Calculated results with some random noise added

approximate hybrid DFT (HSE06) predicts that the Va$_{\mathrm{O}}$–Va$_{\mathrm{Si}}$ complex in alpha-quartz SiO$_{2}$ (P3$_{2}$21) has a binding energy (positive means attraction) for Fermi level in the middle of the gap of 5.16 eV. approximate hybrid DFT (HSE06) predicts that Al on Zr's site next to Sr on Hf's site in HfZrO4 (Pc) (an ordered alloy) (remark: the host may rearrange around Al_Zr–Sr_Hf(0)) has a binding energy (positive means attraction) for neutral pair from neutral constituents of 1.35 eV. approximate hybrid DFT (HSE06) predicts that the Ge$_{\mathrm{Si}}$–H$_{\mathrm{i}}$ complex in diamond cubic Si has a binding energy (positive means attraction) for Ge$_{\mathrm{Si}}^{×}$ + H$_{\mathrm{i}}^{•}$ -> (Ge$_{\mathrm{Si}}$–H$_{\mathrm{i}}$)$^{•}$ of 0.03 eV. approximate hybrid DFT (HSE06) predicts that the B$_{\mathrm{C}}$–O$_{\mathrm{i}}$ complex in 4H-SiC has a binding energy (positive means attraction) for B$_{\mathrm{C}}^{•}$ + O$_{\mathrm{i}}^{•}$ -> (B$_{\mathrm{C}}$–O$_{\mathrm{i}}$)$^{••}$ of 3.21 eV. approximate hybrid DFT (HSE06) gives C on O's site next to Hf on Zr's site in monoclinic ZrO2 (P21/c) a binding energy (positive means attraction) for C$_{\mathrm{O}}^{•}$ + Hf$_{\mathrm{Zr}}^{×}$ -> (C$_{\mathrm{O}}$–Hf$_{\mathrm{Zr}}$)$^{•}$ of 0.61 eV. approximate hybrid DFT (HSE06) gives Sn on Hf's site next to Y on Hf's site in monoclinic HfO2 (P21/c) a binding energy (positive means attraction) for Fermi level in the middle of the gap of 0.34 eV. approximate hybrid DFT (HSE06) gives C on As's site next to Te on As's site in CuAu-I ordered InGaAs2 (P-4m2) (an ordered alloy) a binding energy (positive means attraction) for neutral pair from neutral constituents of 1.06 eV. approximate hybrid DFT (HSE06) gives Ga on Al's site next to Ga on Al's site in theta-Al2O3 (C2/m) (remark: some electrons of Ga_Al–Ga_Al(-2) may be the host's own; the host may rearrange around Ga_Al–Ga_Al(-2)) a binding energy (positive means attraction) for Ga$_{\mathrm{Al}}^{×}$ + Ga$_{\mathrm{Al}}^{×}$ + 2 e⁻ -> (Ga$_{\mathrm{Al}}$–Ga$_{\mathrm{Al}}$)′′ of 0.22 eV. approximate hybrid DFT (HSE06) gives Ca on Ga's site next to Ca on Ga's site in wurtzite GaN (P63mc) a binding energy (positive means attraction) for Ca$_{\mathrm{Ga}}$′ + Ca$_{\mathrm{Ga}}$′ -> (Ca$_{\mathrm{Ga}}$–Ca$_{\mathrm{Ga}}$)′′ of -0.73 eV. approximate hybrid DFT (HSE06) gives the B$_{\mathrm{Al}}$–H$_{\mathrm{i}}$ complex in 2H-AlN a binding energy (positive means attraction) for Fermi level at the conduction band minimum of 0.17 eV. approximate hybrid DFT (HSE06) gives the Ge$_{\mathrm{Ga}}$–Ge$_{\mathrm{Ga}}$ complex in beta-Ga$_{2}$O$_{3}$ a binding energy (positive means attraction) for Fermi level at the conduction band minimum of -0.43 eV. approximate hybrid DFT (HSE06) gives the B$_{\mathrm{Ge}}$–Va$_{\mathrm{Ge}}$ complex in diamond-cubic Ge a binding energy (positive means attraction) for neutral pair from neutral constituents of -0.23 eV. approximate hybrid DFT (HSE06) gives Hf on In's site next to Sn on In's site in bixbyite In2O3 (Ia-3) a binding energy (positive means attraction) for Fermi level in the middle of the gap of -0.37 eV. approximate hybrid DFT (HSE06) gives Mg on In's site next to a vacancy of In in zinc-blende InP (F-43m) (remark: Mg_In–v_In(0) can rearrange into a lower defect; the host may rearrange around Mg_In–v_In(0); Mg_In–v_In can rearrange into a lower defect; v_In can rearrange into a lower defect) a binding energy (positive means attraction) for Fermi level in the middle of the gap of 0.95 eV.